Rough figures, taken from calculations and perturbed at random

formula  case  functional  remark  pairing energy (positive means attraction) for $\mathrm{C_{O}}$[+6] + $\mathrm{Va_{O}}$[+2] ⇌ ($\mathrm{C_{O}}$-$\mathrm{Va_{O}}$)[+8] [eV]
ferroelectric orthorhombic hafnia  carbon dopant on an oxygen site paired with a vacant oxygen site ($\mathrm{C_{O}}$–$\mathrm{Va_{O}}$)  approximate DFT-HSE06  the host may rearrange around C_O–v_O(+8); C_O–v_O(+8) may not be converged; the host may rearrange around C_O(+6); C_O(+6) may not be converged  -2.52